Estimated by a model fitted to DFT

Within estimated HSE06 hybrid DFT, Zr migration by the interstitial mechanism in GaSb [F-43m] (zinc-blende, charge +4) is found to have a migration barrier of 1.83 eV. Within ML-HSE06 hybrid DFT, N on As's site next to interstitial Ni in CuAu-I ordered InGaAs2 [P-4m2] (an ordered alloy) (remark: shallow levels aren't counted) is found to have a transition level above valence band (+1/0) of 0.03 eV. Within surrogate HSE06 hybrid DFT, Ca on Ce's site next to Ni on Ce's site in ceria (CeO2) [Fm-3m] is found to have a binding energy (positive if they attract) (Ca_Ce(0) + Ni_Ce(0) → Ca_Ce–Ni_Ce(0)) of 0.93 eV. Within ML-predicted HSE06 hybrid DFT, the (N_i–P_C) defect complex in C (carbon) [No. 227] is found to have a binding energy (positive if they attract) (P_C(0) + N_i(-1) → P_C–N_i(-1)) of 1.56 eV. The (F_i–B_Ga) defect complex in InGaZnO4 (IGZO) [No. 10] (chemically ordered alloy) was studied in ML-predicted HSE06 hybrid DFT, where its binding energy (positive if they attract) (B_Ga(0) + F_i(0) → B_Ga–F_i(0)) equals 0.7 eV. The (V_Al–Ta_La) defect complex in rhombohedral LAO was studied in ML-predicted HSE06 hybrid DFT (remark: shallow levels aren't counted), where its transition level above valence band (-1/-2) equals 4.47 eV. C on O's site next to S on O's site in monoclinic ZrO2 [P21/c] was studied in ML-estimated HSE06 hybrid DFT (remark: shallow levels aren't counted), where its transition level above valence band (+2/+1) equals 2.89 eV. Within surrogate HSE06 hybrid DFT, Al on Ga's site next to N on O's site in beta-Ga2O3 [C2/m] is found to have a binding energy (positive if they attract) (Al_Ga(0) + N_O(+2) → Al_Ga–N_O(+2)) of -0.32 eV. Within ML-predicted HSE06 hybrid DFT, the (Zn_Ge–F_O) defect complex in alpha-quartz germania is found to have a binding energy (positive if they attract) (between neutral defects) of 4.78 eV. Within ML-predicted HSE06 hybrid DFT, the (Be_i–Si_In) defect complex in bixbyite indium(III) oxide [No. 206] is found to have a binding energy (positive if they attract) (Si_In(+1) + Be_i(+2) → Si_In–Be_i(+3)) of 0.13 eV. Within ML-HSE06 hybrid DFT, the (K_i–Zn_Si) defect complex in alpha-quartz silicon dioxide [No. 154] is found to have a binding energy (positive if they attract) (Zn_Si(-2) + K_i(+1) → Zn_Si–K_i(-1)) of 2.65 eV. Within ML-estimated HSE06 hybrid DFT, the (Fe_i–Sr_Hf) defect complex in monoclinic hafnia [No. 14] (remark: shallow levels aren't counted) is found to have a transition level above valence band (+1/0) of 2.4 eV. Within surrogate HSE06 hybrid DFT, the (V_Zn–Nb_Zn) defect complex in wurtzite zinc(II) oxide [No. 186] is found to have a binding energy (positive if they attract) (Fermi level at the valence band's top) of 1.15 eV. The (Cu_i–V_In) defect complex in cubic indium(III) phosphide [No. 216] was studied in estimated HSE06 hybrid DFT, where its binding energy (positive if they attract) (v_In(0) + Cu_i(+1) → v_In–Cu_i(+1)) equals 0.73 eV. The (Cr_i–Ti_Al) defect complex in theta-aluminum oxide was studied in surrogate HSE06 hybrid DFT (remark: shallow levels aren't counted), where its transition level above valence band (0/-1) equals 5.71 eV. The (Mg_Si–F_C) defect complex in 4H-silicon carbide was studied in ML-estimated HSE06 hybrid DFT, where its binding energy (positive if they attract) (F_C(+1) + Mg_Si(-1) → F_C–Mg_Si(0)) equals 3.57 eV. Within ML-estimated r2SCAN meta-GGA, diffusion of the Be_Ti-V_Ti complex in rutile titania [No. 136] (-6 charge state) is found to have a migration barrier of 1.48 eV. The (Be_i–N_Si) defect complex in β-silicon nitride was studied in surrogate HSE06 hybrid DFT, where its binding energy (positive if they attract) (N_Si(-1) + Be_i(0) → N_Si–Be_i(-1)) equals 4.91 eV. The (F_Te–C_Te) defect complex in zinc-blende cadmium telluride [No. 216] was studied in surrogate HSE06 hybrid DFT, where its binding energy (positive if they attract) (C_Te(0) + F_Te(+1) → C_Te–F_Te(+1)) equals 0.42 eV. Within ML-predicted HSE06 hybrid DFT, the (C_i–Be_Y) defect complex in C-type yttria is found to have a binding energy (positive if they attract) (Be_Y(-1) + C_i(-2) → Be_Y–C_i(-3)) of 0.28 eV. Within surrogate r2SCAN meta-GGA, Ta_i diffusion in zinc-blende aluminum arsenide [No. 216] (+3 charge state) is found to have a migration barrier of 1.7 eV. As_i diffusion in garnet Y3Al5O12 [No. 230] (+1 charge state) was studied in estimated r2SCAN meta-GGA, where its migration barrier equals 0.74 eV. The (Mg_Hf–Cd_Zr) defect complex in HfZrO4 (HZO) [No. 7] (chemically ordered alloy) was studied in ML-predicted HSE06 hybrid DFT (remark: shallow levels aren't counted), where its transition level above valence band (0/-1) equals 1.13 eV. Within ML-estimated HSE06 hybrid DFT, the (Fe_i–Cr_i) defect complex in diamond cubic silicon [No. 227] is found to have a binding energy (positive if they attract) (Cr_i(0) + Fe_i(0) → Cr_i–Fe_i(0)) of 0.56 eV. Within ML-HSE06 hybrid DFT, the (W_Si–Cl_O) defect complex in sinoite (disilicon dinitride oxide) is found to have a binding energy (positive if they attract) (Cl_O(+1) + W_Si(0) → Cl_O–W_Si(+1)) of 0.84 eV. Within ML-estimated r2SCAN meta-GGA, diffusion of the Ta_B-V_B complex in zinc-blende boron arsenide [No. 216] (-2 charge state) is found to have a migration barrier of 3.53 eV. The (H_i–N_O) defect complex in wurtzite beryllia was studied in estimated HSE06 hybrid DFT, where its binding energy (positive if they attract) (N_O(-1) + H_i(-1) → N_O–H_i(-2)) equals -0.65 eV. The (La_Al–K_Al) defect complex in wurtzite aluminum nitride was studied in ML-HSE06 hybrid DFT, where its binding energy (positive if they attract) (between neutral defects) equals 0.62 eV. The (H_i–Ga_Ti) defect complex in antiferrodistortive STO was studied in ML-estimated HSE06 hybrid DFT (remark: shallow levels aren't counted), where its transition level above valence band (+1/0) equals 0.37 eV. Within ML-HSE06 hybrid DFT, the (Fe_i–Ge_Hf) defect complex in zircon-type hafnium orthosilicate (remark: shallow levels aren't counted) is found to have a transition level above valence band (+3/+2) of 1.42 eV. The (W_Ga–F_N) defect complex in α-gallium(III) nitride was studied in surrogate HSE06 hybrid DFT (remark: shallow levels aren't counted), where its transition level above valence band (+2/+1) equals 1.97 eV. Within ML-r2SCAN meta-GGA, As_i diffusion in zinc-blende gallium(III) phosphide [No. 216] (-1 charge state) is found to have a migration barrier of 0.84 eV.